# Predictions of a model fitted to DFT for possibly hypothetical materials (not simulated directly)

Calculations on neutral V(Zn) in ZnSiAgRuPb (P4mm, No. 99) (Zn-rich) with ML-r2SCAN yield a formation enthalpy of 0.66 eV.